Approximate values from a learned model for known or invented materials (not simulated directly).

RbF (100) [Fm3̄m] on a Te (101̄0) [P3₁21] substrate by ML-r2SCAN+rVV10 → shortest interfacial contact distance 3.22 angstrom
Mg (0001) [P6₃/mmc] on a NaInSe₂ (011̄2) [R3̄m] substrate by ML-r2SCAN+rVV10 → shortest interfacial contact distance 2.58 angstrom
RbH (100) [Fm3̄m] on an InN (101̄0) [P6₃mc] substrate by ML-r2SCAN+rVV10 → shortest interfacial contact distance 1.93 angstrom
LuRh₂ (111) [Fd3̄m] on a Ru (101̄0) [P6₃/mmc] substrate, lattice match 3 by ML-r2SCAN+rVV10 → shortest interfacial contact distance 2.52 angstrom
C2/m CoGe(100) on Pnnm FeAs2(010), fit 3 by ML-r2SCAN+rVV10 → shortest interfacial contact distance 2.25 angstrom
Pm-3m AuZn(100) on I-4 ZnGa2Te4(100) by ML-r2SCAN+rVV10 → shortest interfacial contact distance 2.56 angstrom
Mg₄Ta₂O₉ (0001) [P3̄c1] on a BP (110) [F4̄3m] substrate by ML-r2SCAN+rVV10 → shortest interfacial contact distance 2.76 angstrom
P63/mmc InGaO3(11-20) on P63mc InN(10-10) by ML-r2SCAN+rVV10 → shortest interfacial contact distance 2.00 angstrom
KTaO₃ (110) [Pm3̄m] on a Ti₅Se₄ (100) [I4/m] substrate by ML-r2SCAN+rVV10 → shortest interfacial contact distance 1.89 angstrom
P-3m1 PdTe2(0001) on R32 Ga7Te10(01-12) by ML-r2SCAN+rVV10 → shortest interfacial contact distance 2.63 angstrom
LiCl (100) [Fm3̄m] on a V₂GaC (0001) [P6₃/mmc] substrate by ML-r2SCAN+rVV10 → shortest interfacial contact distance 2.46 angstrom
Cu (110) [Fm3̄m] on a BiI₃ (0001) [R3̄] substrate by ML-r2SCAN+rVV10 → shortest interfacial contact distance 2.61 angstrom
PrH₂ (110) [Fm3̄m] on a ScAlN₂ (100) [Pmc2₁] [wurtzite (11-20)] substrate by ML-r2SCAN+rVV10 → shortest interfacial contact distance 1.86 angstrom
Sn (110) [I4₁/amd] on a RbO (011) [Immm] substrate by ML-r2SCAN+rVV10 → shortest interfacial contact distance 3.69 angstrom
TaBO₄ (110) [I4₁/amd] on a Ge (110) [Fd3̄m] substrate by ML-r2SCAN+rVV10 → shortest interfacial contact distance 1.92 angstrom
Ti₃Al (0001) [P6₃/mmc] on a TaRuSb (100) [F4̄3m] substrate by ML-r2SCAN+rVV10 → shortest interfacial contact distance 2.52 angstrom
TiN (100) [Fm3̄m] on a Ba₂GeO₄ (100) [Pnma] substrate by ML-r2SCAN+rVV10 → shortest interfacial contact distance 2.04 angstrom
F-43m ScNiSb(110) on R-3m NaScO2(10-14) by ML-r2SCAN+rVV10 → shortest interfacial contact distance 2.07 angstrom
CuAl₂ (101) [I4/mcm] on a GaP (100) [F4̄3m] substrate by ML-r2SCAN+rVV10 → shortest interfacial contact distance 2.30 angstrom
P-6m2 LiPd(0001) on P42/mnm ZnF2(100) by ML-r2SCAN+rVV10 → shortest interfacial contact distance 1.82 angstrom
Ba₂SnO₄ (001) [I4/mmm] on a WS₂ (0001) [P6₃/mmc] substrate by ML-r2SCAN+rVV10 → shortest interfacial contact distance 3.31 angstrom
Fd-3m Si(111) on Fm-3m TiC(100) by ML-r2SCAN+rVV10 → shortest interfacial contact distance 1.89 angstrom
Ta₃Al₂C (110) [P4₁32] on a LiC (101) [Immm] substrate by ML-r2SCAN+rVV10 → shortest interfacial contact distance 1.97 angstrom
MgO (100) [Fm3̄m] on a PtCoO₂ (011̄2) [R3̄m] substrate by ML-r2SCAN+rVV10 → shortest interfacial contact distance 2.05 angstrom